Estimates, from a fitted model

# ML-estimated formation energy [eV/atom]; ML-estimated linear thermal expansivity [10⁻⁶/K]; ML-estimated Debye temperature [K]
TmO: -3.13 11.9 352
CaH2SO5: -1.98 18.3 413
CGe4: 0.16 6.3 439
In0.84Te0.5P0.5: -0.39 8.1 198
GaSi: -0.01 10.3 387
K3ScCr3AgO11: -2.11 18.6 306
La4Mg3O10: -3.44 11.7 481
Sr3BiTe4Cl: -1.49 19.1 184
Sm2Zr2CoO8: -3.38 9.0 458
ScAsO4: -2.58 6.1 584
Gd2Al: -0.37 13.9 225
Sr3AlO4Cl: -3.24 13.7 394
Al7Rh3: -0.78 11.1 499
Rh0.3Ir0.7Te1.8: -0.36 10.5 226
Sr3I2Br6Cl6: -1.50 30.8 144
dicobalt trioxide (Co2O3): -1.27 8.1 619